Approximate values from a learned model for possibly hypothetical materials (not simulated directly).

ML-r2SCAN predicts that a neutral Ta vacancy in LaTaO4 [P21/c] (Ta-rich) has a ΔE_f of 15.6 eV.

ML-r2SCAN predicts that amorphous B64La18Ta18 (remark: a learned potential made the glass; the modulus is about 15% above a fully relaxed glass's) has a Young modulus of 135 GPa.

ML-r2SCAN predicts that amorphous Fe58B42 (remark: a learned potential made the glass) has a mass per unit volume of 6.9 g/cc.

ML-r2SCAN predicts that triclinic Ba4ScHO5 [P-1] has a predicted electronic band gap of 3.5 eV.

ML-r2SCAN predicts that orthorhombic Ca-Mg-Pt-Ga compound CaMgPtGa [Cmc2_1] has a predicted electronic band gap of 0.0 eV.

ML-r2SCAN with HSE06 band edges gives the Ge(100)–MoAl5 interface (remark: this method failed a lab check) a φ_Bn of 0.5 eV.

ML-r2SCAN predicts that tetragonal ErBaAsSe(100) [P4/nmm] has a surface energy per unit area of 0.5 J m⁻².

ML-r2SCAN predicts that the (101) surface plane of orthorhombic Pr3Ru2Ge2 (praseodymium ruthenium germanide) [Pbcm] has a surface energy per unit area of 1.0 J m⁻².

ML-r2SCAN predicts that TlZn2Cu2P3O12 [P21] has an electron effective mass of 11 m_0.

ML-r2SCAN with HSE06 band edges gives the H-terminated diamond(100)–NbPd3 interface (remark: this method failed a lab check) a φ_Bn of 4.8 eV.

ML-HSE06 with spin–orbit coupling gives the In0.75Ga0.25As/GaAs0.375Sb0.625 interface on a (110) InP substrate (remark: this method failed a lab check) a conduction band discontinuity ΔE_c (positive if higher in GaAs0.375Sb0.625) of 0.6 eV.

ML-r2SCAN gives a-SiO2/a-HfO2 (oxide layer: 50% Ce + 50% Te) (remark: a learned potential made the glass; this method failed a lab check; the HfO2 is largely crystalline) a change in threshold voltage of -0.63 V.

ML-r2SCAN+rVV10 predicts that triclinic Na(C2SeO4Cl3)2·4H2O [P-1] has an effective mass (holes) of 11 m_0.

ML-r2SCANh gives monoclinic ordered SnZr0.25Ti0.75S3 [C2/c] a static dielectric constant ε_0 of 75.

ML-r2SCAN predicts that the (10-1) surface plane of monoclinic Gd2IrO6 (gadolinium iridium oxide) [P2_1/c] (from the bulk band edges) has an ionization energy of 6.2 eV.

ML-r2SCAN+rVV10 gives amorphous Se0.75Sb0.18In0.07 (remark: a learned potential made the glass) a Young modulus of 19 GPa.

ML-r2SCAN+U gives monoclinic CuPd2F6 (copper palladium fluoride) [P2_1/c] (remark: without LO-TO splitting) a maximum zone-center phonon frequency (no LO-TO splitting) of 523 cm⁻¹.

ML-r2SCAN with HSE06 band edges gives a substitutional Nb impurity at the Ag site in orthorhombic Ag3PS4 [Pmn2_1] (remark: further charges may be stable) a trap level E_t − E_v (0/1-) of 1.9 eV.

ML-r2SCAN+rVV10 predicts that amorphous InZnSnOx (In:Zn:Sn = 50:36:14) (remark: a learned potential made the glass) has a Young modulus of 107 GPa.

ML-HSE06 with spin–orbit coupling gives In0.4375Al0.5625As0.25Sb0.75/In0.0625Al0.9375As0.5625Sb0.4375 on In0.125Al0.875Sb(001) (remark: this method failed a lab check) a conduction band discontinuity ΔE_c (positive if higher in In0.0625Al0.9375As0.5625Sb0.4375) of -0.1 eV.

ML-r2SCAN+rVV10 predicts that B10H20N6NiO8S2 [P-1] has a formation enthalpy of -0.9 eV per atom.

ML-r2SCAN predicts that monoclinic TlZrF5 (thallium zirconium fluoride) [P2_1/c] (remark: without LO-TO splitting) has a maximum zone-center phonon frequency (no LO-TO splitting) of 598 cm⁻¹.

ML-HSE06 predicts that Cs2MnSnTe4 [R-3] has a high-frequency dielectric constant of 5.5.

ML-r2SCAN gives Ti2Ir3Ru3 [P63/mmc] a modulus of rigidity of 146 GPa.

ML-r2SCAN gives hexagonal Pr-Ru-Sc compound PrRu2Sc2(10-10) [P6_3mc] a surface energy per unit area of 1.2 J m⁻².

ML-r2SCAN gives the (100) surface plane of orthorhombic FeNi5Ge3 (iron nickel germanide) [Pnma] a surface energy per unit area of 1.5 J m⁻².

an ML model of the study of adsorption in HSE06+D4 (starting from r2SCAN's structures) gives the (010) surface of Ca2AuSb [Amm2] a ΔE_ads(CO) at the HSE06-D4 level of -0.8 eV.

ML-r2SCAN+rVV10 predicts that amorphous N0.43Hf0.37C0.2 (density 2.568 g/cm³) (remark: a learned potential made the glass) has a formation energy E_f of -1.5 eV per atom.

ML-r2SCAN with HSE06 band edges gives the Si(100)–YZn interface, with segregated Er (remark: this method failed a lab check; 4f levels left out) a φ_Bn of 0.1 eV.

an ML model of a dielectric-dependent hybrid with spin–orbit coupling predicts that the K0.5Ag0.5SbO3/Sr0.5Ca0.5Sn0.25Ti0.75O3 interface on a (001) K0.5Ag0.5TaO3 substrate (remark: this method failed a lab check) has a valence band discontinuity ΔE_v (positive if higher in K0.5Ag0.5SbO3) of 0.5 eV.

ML-r2SCAN+rVV10 predicts that amorphous aluminum lanthanum tantalum oxynitride (Al0.73La0.22Ta0.05O0.665N0.59) (remark: a learned potential made the glass) has a mass per unit volume of 4.5 g/cc.

ML-r2SCAN gives Ag3Ti/a-Al2O3 (remark: a learned potential made the glass) an unrelaxed work of adhesion of 1.1 J m⁻².